Estimated by a model fitted to DFT

ML-r2SCAN+rVV10 gives P21212 Pd7Se4(010) on P-6m2 WN(10-10) a work of separation W_sep of 1.39 J/m^2.
ML-r2SCAN+rVV10 predicts that Fd-3m LaMg2(111) on P-3m1 Ti2O(01-11) has a work of separation W_sep of 2.16 J/m^2.
ML-r2SCAN+rVV10 gives tetragonal NbAs(101)/α-Ti3AlC2(0001) a work of separation W_sep of 3.67 J/m^2.
ML-r2SCAN+rVV10 predicts that MAX-phase Ti2GaN(0001)/cubic LaMg2(111) has a work of separation W_sep of 2.91 J/m^2.
ML-r2SCAN+rVV10 gives α-Ga(111)/tetragonal TiAl(110) a work of separation W_sep of 2.52 J/m^2.
ML-r2SCAN+rVV10 gives Fd-3m LuIr2(111) on P-31c Ti6O(0001) a work of separation W_sep of 6.21 J/m^2.
ML-r2SCAN+rVV10 predicts that P4/nmm BiOI(001) on Fm-3m MgS(100) has a work of separation W_sep of 0.23 J/m^2.
ML-r2SCAN+rVV10 predicts that monoclinic Ta6S(10-1)/trigonal BaSb2O6(10-11) (remark: this method failed a lab check: work of separation) has a work of separation W_sep of 3.66 J/m^2.
ML-r2SCAN+rVV10 gives cubic LaS(100)/orthorhombic YGe3(010) a work of separation W_sep of 1.63 J/m^2.
ML-r2SCAN+rVV10 gives orthorhombic Ir2Si(001)/cubic Ar(100) (remark: this method failed a lab check: work of separation) a work of separation W_sep of 0.22 J/m^2.
ML-r2SCAN+rVV10 gives Fm-3m Pt(110) on Fm-3m K2PtCl6(110) (remark: this method failed a lab check: work of separation) a work of separation W_sep of 0.87 J/m^2.
ML-r2SCAN+rVV10 gives cubic ZnAl2O4(100)/orthorhombic Sr2Nb2O7(010) a work of separation W_sep of 1.01 J/m^2.
ML-r2SCAN+rVV10 predicts that NaCl-type TbTe(100)/defect chalcopyrite ZnAl2Te4(100) (remark: this method failed a lab check: work of separation) has a work of separation W_sep of 0.54 J/m^2.
ML-r2SCAN+rVV10 predicts that P-3m1 MgBr2(0001) on I4/mmm Bi2O2Se(101) has a work of separation W_sep of 0.25 J/m^2.
ML-r2SCAN+rVV10 predicts that face-centered cubic Ag(111)/cubic InAs(100) (remark: this method failed a lab check: work of separation) has a work of separation W_sep of 1.11 J/m^2.
ML-r2SCAN+rVV10 predicts that tetragonal TiAl(001)/cubic BaO(100) (remark: this method failed a lab check: work of separation) has a work of separation W_sep of 1.79 J/m^2.